Calculated results with some random noise added

Compound, Space group, System, Functional, Remark, Result
cubic Sc2O3, Ia-3, Si_Sc-V_Sc pair, approximate HSE06, the host may rearrange around Si_Sc–v_Sc(+3); the host may rearrange around Si_Sc–v_Sc(+2), (+3/+2) level measured from the valence band maximum 0.35 eV
alpha-Al2O3, R-3c, single Cu interstitial immediately neighbouring C at a site normally held by O, approximate HSE06, C_O–Cu_i(+8) may not be converged; C_O–Cu_i(+7) may not be converged; the host may rearrange around C_O–Cu_i(+7); a level of C_O–Cu_i may be missing, thermodynamic charge transition level (+8/+7) from the valence band 0.05 eV
wurtzite GaN, -, nearest-neighbor pair of a Zn_Ga substitution and an In_Ga substitution, approximate HSE06, -, transition level above valence band (0/-1) 0.29 eV
"SiGe, ordered as zinc blende (the real alloy is random)", -, Sb_Si-O_i complex, approximate HSE06, -, ε(+1/-1) above the valence band maximum 1.05 eV
wurtzite ZnO, P63mc, O vacancy and a single Ag atom replacing Zn side by side, approximate HSE06, -, "+1/-1 level, VBM-referenced 1.15 eV"
HfZrO4, Pc, "zirconium vacancy beside a F_O substitution, an ordered alloy", approximate HSE06, F_O–v_Zr can rearrange into a lower defect, thermodynamic -1/-3 level above the valence band 1.75 eV
sinoite (Si2N2O), -, missing O atom beside B replacing a Si atom, approximate HSE06, -, (0/-1) level measured from the valence band maximum 3.67 eV
monoclinic HfO2, -, C occupying one O site with Sr on the Hf sublattice as its nearest neighbour, approximate HSE06, C_O–Sr_Hf(+4) may not be converged, thermodynamic +4/+2 level above the valence band 2.82 eV
MgO, Fm-3m, Mg vacancy, approximate HSE06, -, +2/+1 ionization level above the VBM -0.33 eV
HfSiO4, I41/amd, La_Hf-P_Si complex, approximate HSE06, -, position of the +1/0 level above the VBM 0.67 eV
tungstenite (WS2), P63/mmc, W monovacancy directly beside a single H interstitial, approximate HSE06, v_W–H_i(-3) may not be converged; at or just beyond a band edge in HSE06, -2/-3 ionization level above the VBM 1.81 eV